Machine-learning estimates, not calculations

1. ZnO, Ba_Zn-Ba_Zn complex: ML-HSE complex binding energy for E_F at the VBM (positive = bound) 0.09 eV
2. beta-Ga₂O₃ in C2/m, no. 12, Si_Ga-C_Ga complex: ML-predicted HSE complex binding energy for (C_Ga–Si_Ga)³⁺ from C_Ga²⁺ + Si_Ga⁺ (positive = bound) -0.17 eV
3. HfO₂ in Pca2₁, no. 29, Fᵢ-As_Hf complex: ML-HSE complex binding energy for (As_Hf–Fᵢ)²⁻ from As_Hf⁻ + Fᵢ⁻ (positive = bound) 0.33 eV
4. CdTe, Beᵢ-Na_Cd complex: estimated HSE complex binding energy for neutral defects (positive = bound) 2.36 eV